According to ML-r²SCAN on a learned potential's paths, Vac_O migration in Ba2 Ge1 O6 Sn1 (No. 167) (ion charge: -2, path: the easiest) has an activation barrier for hopping of 0.8 eV.
At the ML-r²SCAN on a learned potential's paths level, Se_i diffusion in Lu2 Se1 Si1 (No. 141) (path: the easiest) shows an activation barrier for hopping of 0.7 eV.
At the ML-r²SCAN on a learned potential's paths level, Vac_Si migration in S1 Si1 Te1 (No. 154) (ion charge: 1, path: the easiest) shows an activation barrier for hopping of 0.9 eV.
According to ML-HSE06 on a learned potential's paths, Vac_La migration in Fe1 La1 S3 (No. 62) (ion charge: 3, path: the easiest) has an activation barrier for hopping of 1.7 eV.
According to ML-HSE06 on a learned potential's paths, Vac_O migration in La2 Mn2 O7 (No. 227) (ion charge: -2, path: the easiest) has an activation barrier for hopping of 0.8 eV.
According to ML-HSE06 on a learned potential's paths, Vac_Mn migration in In1 La1 Mn1 S3 (No. 62) (ion charge: 2, path: the easiest) has an activation barrier for hopping of 1.0 eV.
At the ML-r²SCAN on a learned potential's paths level, Vac_Zn migration in P2 Zn1 (No. 14) (path: the easiest) shows an activation barrier for hopping of 1.5 eV.
According to ML-r²SCAN on a learned potential's paths, S_i diffusion in Cu2 S1 Zr4 (No. 12) (path: the easiest) has an activation barrier for hopping of 1.6 eV.
At the ML-r²SCAN+U on a learned potential's paths level, Vac_Y migration in Co1 O6 Te1 Y1 (No. 149) (ion charge: 3, path: the easiest) shows an activation barrier for hopping of 3.2 eV.
According to ML-HSE06 on a learned potential's paths, Vac_Cu migration in As1 Cu1 K2 (No. 63) (ion charge: 1, path: the easiest) has an activation barrier for hopping of 1.2 eV.
At the ML-HSE06 on a learned potential's paths level, Vac_Li migration in Ge1 Hg1 Li2 Se4 (No. 2) (ion charge: 1, path: the easiest) shows an activation barrier for hopping of 0.5 eV.
At the ML-HSE06 on a learned potential's paths level, O migration by the vacancy mechanism in Ba7SrSn8O16 (P1) (charge: -2, path: the easiest) shows an activation barrier for hopping of 0.7 eV.
At the ML-r²SCAN on a learned potential's paths level, Cu migration by the vacancy mechanism in CuRhC2 (P41) (path: the easiest) shows an activation barrier for hopping of 0.8 eV.
At the ML-HSE06 on a learned potential's paths level, Vac_O migration in Co1 O1 (No. 225) (ion charge: -2, path: the easiest) shows an activation barrier for hopping of 2.0 eV.
At the ML-r²SCAN on a learned potential's paths level, Vac_Al migration in Al2 Bi1 Nb3 O10 (No. 2) (ion charge: 2, path: the easiest) shows an activation barrier for hopping of 2.2 eV.
At the ML-HSE06 on a learned potential's paths level, Vac_Al migration in Al1 Hg2 Rb2 Rh1 Se6 (No. 215) (ion charge: 1, path: the easiest) shows an activation barrier for hopping of 1.3 eV.
According to ML-r²SCAN on a learned potential's paths, Vac_O migration in Bi1 Fe1 O3 (No. 15) (ion charge: -2, path: the easiest) has an activation barrier for hopping of 0.6 eV.
According to ML-r²SCAN on a learned potential's paths, N migration by the vacancy mechanism in YZrN2 (P4/mmm) (path: the easiest) has an activation barrier for hopping of 2.8 eV.
At the ML-r²SCAN on a learned potential's paths level, Vac_O migration in Ir1 O3 Sr1 (No. 63) (path: the easiest) shows an activation barrier for hopping of 2.4 eV.
According to ML-HSE06 on a learned potential's paths, O migration by the vacancy mechanism in K2MoO4 (I4/mmm) (charge: -2, path: the easiest) has an activation barrier for hopping of 0.6 eV.
At the ML-r²SCAN on a learned potential's paths level, Mg_i diffusion in Cd1 Mg2 S3 (No. 43) (ion charge: 2, path: the easiest) shows an activation barrier for hopping of 0.9 eV.
At the ML-r²SCAN on a learned potential's paths level, Vac_O migration in Bi2 O2 S1 (No. 139) (ion charge: -2, path: the easiest) shows an activation barrier for hopping of 0.3 eV.
According to ML-r²SCAN on a learned potential's paths, Se migration by the interstitial mechanism in Pt5InSe (P4/mmm) (path: the easiest) has an activation barrier for hopping of 1.2 eV.
According to ML-HSE06 on a learned potential's paths, Vac_K migration in K2 O1 S2 Ti1 (No. 14) (ion charge: 2, path: the easiest) has an activation barrier for hopping of 0.4 eV.
At the ML-HSE06 on a learned potential's paths level, Vac_Na migration in Fe1 Na2 S4 Sn1 (No. 121) (ion charge: 1, path: the easiest) shows an activation barrier for hopping of 0.4 eV.
According to ML-HSE06 on a learned potential's paths, Vac_O migration in O3 Sr1 Ti1 (No. 62) (ion charge: -2, path: the easiest) has an activation barrier for hopping of 0.4 eV.
According to ML-r²SCAN on a learned potential's paths, Vac_Te migration in Ba1 Hf1 Te2 (No. 59) (path: the easiest) has an activation barrier for hopping of 1.4 eV.
According to ML-r²SCAN on a learned potential's paths, Vac_Ta migration in O1 Ta2 (No. 60) (path: the easiest) has an activation barrier for hopping of 2.2 eV.
At the ML-r²SCAN on a learned potential's paths level, Vac_O migration in Ge1 K2 Mg1 O4 (No. 29) (ion charge: -2, path: the easiest) shows an activation barrier for hopping of 0.6 eV.
According to ML-r²SCAN on a learned potential's paths, Ru_i diffusion in B1 Fe1 Nb1 Ru2 (No. 123) (path: the easiest) has an activation barrier for hopping of 1.0 eV.
At the ML-HSE06 on a learned potential's paths level, Vac_O migration in Ba2 Hf1 O4 (No. 55) (ion charge: -2, path: the easiest) shows an activation barrier for hopping of 0.4 eV.
According to ML-HSE06 on a learned potential's paths, Vac_Li migration in Li2 O3 Tc1 (No. 39) (ion charge: 3, path: the easiest) has an activation barrier for hopping of 0.6 eV.